# Machine-learning estimates for real and hypothetical materials (not calculations)

Crystal; Space group; Theory; Hole mass [m_e]
AgLaSSrTe2; Cmcm, no. 63; ML-r²SCAN+rVV10; 0.78
Al2GeIn2Mn3O12Sc; Pmna, no. 53; ML-r²SCAN+U; 7.2